Approximate values from a learned model (not first-principles results)

We ran ML-r²SCANh on BiAlS3 (bismuth aluminum sulfide) (No. 117) and found that its high-frequency relative permittivity is 6.94.
We ran ML-r²SCAN on InLaO6Te (No. 163) and found that its high-frequency relative permittivity is 3.71.
When Cu6P2Se8S3O3 (C2/c) is calculated with ML-r²SCAN, the r2SCAN high-frequency relative permittivity is 7.75.
We ran ML-r²SCAN and HSE06 on HgIrNd2O8Zn2 (No. 9) and found that its high-frequency relative permittivity is 5.26.
We ran ML-r²SCAN+U on AgAuV2O6 (silver gold vanadium oxide) (No. 158) and found that its high-frequency relative permittivity is 7.47.
When CaN4O14V (No. 1) is calculated with ML-HSE06, the high-frequency relative permittivity is 2.67.
When P2O3 (P21/c) is calculated with ML-r²SCAN, the high-frequency relative permittivity is 3.19.
When O5SeTe (No. 2) is calculated with ML-HSE06, the high-frequency relative permittivity is 3.95.
We ran ML-r²SCAN on O9Se2Ta2 (No. 10) and found that its r2SCAN high-frequency relative permittivity is 4.15.
When Cs7LiNb8F32 (cesium lithium niobium fluoride) (No. 160) is calculated with ML-HSE06, the high-frequency relative permittivity is 2.52.
When SrTb2O4 (strontium terbium oxide) (No. 62) is calculated with ML-r²SCAN, the r2SCAN high-frequency relative permittivity is 3.92.
We ran ML-r²SCAN on AgLaO11Ta2Ti2 (No. 2) and found that its high-frequency relative permittivity is 5.39.
When Zn12CdNi3O32 (zinc cadmium nickel oxide) (No. 2) is calculated with ML-r²SCAN+U and HSE06, the high-frequency relative permittivity is 4.41.
We ran ML-r²SCAN on B3CaFrH12 (No. 216) and found that its r2SCAN high-frequency relative permittivity is 2.41.
When C16H11BrO2 (No. 2) is calculated with ML-r²SCAN, the high-frequency relative permittivity is 3.20.
We ran ML-r²SCAN on C18H24O2 (No. 2) and found that its r2SCAN high-frequency relative permittivity is 2.70.